formula  theory  result
GaAs–In0.25Ga0.75As0.75Sb0.25 heterointerface (substrate: GaAs(001))  ML-HSE06 with spin–orbit coupling  predicted bandgap of In0.25Ga0.75As0.75Sb0.25 0.6 eV
Al0.75Ga0.25As0.3125Sb0.6875–InP heterointerface (substrate: ZnTe(001))  ML-HSE06 with spin–orbit coupling  predicted bandgap of InP 1.0 eV
In0.75Al0.25P0.9375Sb0.0625–InGaAs (25% In) heterointerface (substrate: InP(001))  ML-HSE06 with spin–orbit coupling  predicted bandgap of In0.25Ga0.75As 0.60 eV
In0.625Ga0.375As0.6875P0.3125–AlGaSb (68.75% Al) heterointerface (substrate: In0.625Al0.375As(001))  ML-HSE06 with spin–orbit coupling  predicted bandgap of Al0.6875Ga0.3125Sb 1.0 eV
AlGaAs (75% Al)–Zn0.75Cd0.1875Mg0.0625Se heterointerface (substrate: GaAs(110))  ML-HSE06 with spin–orbit coupling  predicted bandgap of Zn0.75Cd0.1875Mg0.0625Se 2.1 eV
Si0.375Ge0.59375Sn0.03125/Si0.375Ge0.625 on Si0.875Sn0.125(110)  ML-HSE06 with spin–orbit coupling  predicted bandgap of Si0.375Ge0.625 0.9 eV
InAs0.125P0.5625Sb0.3125–InAs0.25P0.4375Sb0.3125 heterointerface (substrate: GaSb(001))  ML-HSE06 with spin–orbit coupling  predicted bandgap of InAs0.25P0.4375Sb0.3125 0.36 eV
In0.25Al0.125Ga0.625As–InAlP (37.5% In) heterointerface (substrate: GaAs(110))  ML-HSE06 with spin–orbit coupling  predicted bandgap of In0.375Al0.625P 2.2 eV
AlAsSb (6.25% Sb)–InAsP (87.5% P) heterointerface (substrate: In0.375Ga0.625As(001))  ML-HSE06 with spin–orbit coupling  predicted bandgap of InAs0.125P0.875 1.2 eV
CdTe–HgCdTe (62.5% Hg) heterointerface (substrate: CdTe(001))  ML-HSE06 with spin–orbit coupling  predicted bandgap of Hg0.625Cd0.375Te 0.20 eV
In0.625Ga0.375As0.8125P0.1875/In0.5625Ga0.4375As0.9375Sb0.0625 on InP(001)  ML-HSE06 with spin–orbit coupling  predicted bandgap of In0.5625Ga0.4375As0.9375Sb0.0625 0.50 eV
AlGaN (18.75% Al)–MgZnO (37.5% Mg) heterointerface (substrate: AlN(0001))  ML-HSE06 with spin–orbit coupling  predicted bandgap of Mg0.375Zn0.625O 3.4 eV
AlGaP (12.5% Al)–AlAsP (25% P) heterointerface (substrate: GaAs(110))  ML-HSE06 with spin–orbit coupling  predicted bandgap of AlAs0.75P0.25 2.0 eV
AlGaN (37.5% Al)–In0.3125Al0.1875Ga0.5N heterointerface (substrate: In0.125Al0.875N(0001))  ML-HSE06 with spin–orbit coupling  predicted bandgap of In0.3125Al0.1875Ga0.5N 2.4 eV
InP–Ga0.9375Al0.0625As0.5Sb0.5 heterointerface (substrate: Si0.25Ge0.75(001))  ML-HSE06 with spin–orbit coupling  predicted bandgap of Ga0.9375Al0.0625As0.5Sb0.5 0.9 eV
In0.25Al0.125Ga0.625As–InGaP (37.5% In) heterointerface (substrate: In0.125Al0.875As(001))  ML-HSE06 with spin–orbit coupling  predicted bandgap of In0.375Ga0.625P 1.8 eV
In0.6875Ga0.3125As0.75P0.25–MgSSe (12.5% Se) heterointerface (substrate: GaSb(110))  ML-HSE06 with spin–orbit coupling  predicted bandgap of MgS0.875Se0.125 2.7 eV
InSb–ZnMgSe (81.25% Zn) heterointerface (substrate: GaAs(110))  ML-HSE06 with spin–orbit coupling  predicted bandgap of Zn0.8125Mg0.1875Se 2.5 eV
Si0.0625Ge0.875Sn0.0625–SiGe (6.25% Ge) heterointerface (substrate: Si0.9375Sn0.0625(110))  ML-HSE06 with spin–orbit coupling  predicted bandgap of Si0.9375Ge0.0625 1.0 eV
AlGaAs (75% Al)–Ge heterointerface (substrate: Si0.75Ge0.25(110))  ML-HSE06 with spin–orbit coupling  predicted bandgap of Ge 0.49 eV
In0.25Ga0.75As0.125Sb0.875–InAs heterointerface (substrate: InAs(001))  ML-HSE06 with spin–orbit coupling  predicted bandgap of InAs 0.29 eV
In0.9375Ga0.0625As/Al0.375Ga0.625As0.6875Sb0.3125 on GaP(001)  ML-HSE06 with spin–orbit coupling  predicted bandgap of Al0.375Ga0.625As0.6875Sb0.3125 1.0 eV
In0.5625Al0.4375As0.125P0.875–In0.375Al0.625As0.5Sb0.5 heterointerface (substrate: GaAs(001))  ML-HSE06 with spin–orbit coupling  predicted bandgap of In0.375Al0.625As0.5Sb0.5 1.0 eV
GaAs0.0625Sb0.9375/In0.625Ga0.375As0.5Sb0.5 on GaSb(001)  ML-HSE06 with spin–orbit coupling  predicted bandgap of In0.625Ga0.375As0.5Sb0.5 0.20 eV
GaAs0.75P0.25/Al0.4375Ga0.5625As on GaAs(001)  ML-HSE06 with spin–orbit coupling  predicted bandgap of Al0.4375Ga0.5625As 1.9 eV
AlAsP (25% P)–AlAs heterointerface (substrate: GaAs(110))  ML-HSE06 with spin–orbit coupling  predicted bandgap of AlAs 2.0 eV
MgS–SiGe (93.75% Ge) heterointerface (substrate: InP(001))  ML-HSE06 with spin–orbit coupling  predicted bandgap of Si0.0625Ge0.9375 0.40 eV
Si/GaAs0.1875P0.8125 on Si(001)  ML-HSE06 with spin–orbit coupling  predicted bandgap of GaAs0.1875P0.8125 1.7 eV
Al0.6875Ga0.3125As/AlAs0.9375P0.0625 on GaAs(001)  ML-HSE06 with spin–orbit coupling  predicted bandgap of AlAs0.9375P0.0625 2.0 eV
GaAsSb (68.75% Sb)–InAsP (87.5% P) heterointerface (substrate: InP(001))  ML-HSE06 with spin–orbit coupling  predicted bandgap of InAs0.125P0.875 1.2 eV
AlGaN (87.5% Al)–MgZnO (25% Mg) heterointerface (substrate: ZnO(0001))  ML-HSE06 with spin–orbit coupling  predicted bandgap of Mg0.25Zn0.75O 3.2 eV
In0.25Al0.5Ga0.25N–In0.0625Al0.0625Ga0.875N heterointerface (substrate: AlN(0001))  ML-HSE06 with spin–orbit coupling  predicted bandgap of In0.0625Al0.0625Ga0.875N 3.0 eV